Machine-learning estimates, not calculations

Calculations on the Cu_Si-H_i pair in orthorhombic Si2N2O with ML-predicted HSE06 (remark: shallow levels aren't counted) yield a ε(-2/-4) − E_V of 6.31 eV. Calculations on Fe occupying one Hf site and an extra Cu atom between lattice sites side by side in hafnon, HfSiO4 with ML-HSE06 (remark: shallow levels aren't counted) yield a ε(+1/0) above the valence band maximum of 2.74 eV. Calculations on a complex of a vacant silicon site and interstitial hydrogen in α-quartz SiO2 with estimated HSE06 (remark: shallow levels aren't counted) yield a thermodynamic -1/-2 level above the valence band of 4.89 eV. Calculations on As on Hf's site next to Lu on Hf's site in ferroelectric orthorhombic HfO2 with ML-HSE06 (remark: shallow levels aren't counted) yield a E(+1/0) − E_VBM of 0.55 eV. Calculations on the 1NN complex of a single Li atom replacing Hf with the N_i defect in HfZrO4 in Pc (an ordered alloy) with ML-estimated HSE06 (remark: shallow levels aren't counted) yield a thermodynamic charge transition level (0/-1) from the valence band of 2.03 eV. Calculations on Lu substituting for La paired with Lu on the La site in hexagonal La2O3 in P-3m1 with ML-predicted HSE06 (remark: shallow levels aren't counted) yield a ε(0/-1) referenced to the valence band edge of 5.13 eV. Calculations on a nearest-neighbor pair of sulfur substituting for silicon and an As_Si substitution in 4H-SiC in P63mc with surrogate HSE06 (remark: shallow levels aren't counted) yield a +2/+1 charge-state transition energy above the VBM of 1.68 eV. With estimated HSE06, we obtain for C on Ga's site next to Re on Ga's site in β-Ga2O3 in C2/m (remark: shallow levels aren't counted) a ε(+5/+4) above the valence band maximum of 0.66 eV.